InCr3Se3 in P63/m
functional: ML-r2SCAN
electron effective mass m*: 0.77 m0

Li3In3SnS3O in Pm
functional: ML-r2SCAN+rVV10
electron effective mass m*: 0.31 m0

Y₄CdMo₃O₁₆ in P2/c
functional: ML-r2SCAN
electron effective mass m*: 4.9 m0

Li₄Mg₃AgCl₁₁ in P2₁
functional: ML-r2SCAN+rVV10
electron effective mass m*: 0.48 m0

Ba₃InP₃ in Pnma
functional: ML-r2SCAN+rVV10, without spin-orbit coupling, over all directions
electron effective mass m*: 0.45 m0

CoInAlSe₄ in P1
functional: ML-r2SCAN+rVV10
electron effective mass m*: 4.4 m0

CaAl₂O₄ (calcium monoaluminate) in Pnma
functional: ML-HSE06 with spin-orbit coupling where it matters, over all directions
electron effective mass m*: 0.82 m0

NaSr₂Cr₂F₁₁ in I4/mmm
functional: ML-r2SCAN+U
electron effective mass m*: 4.2 m0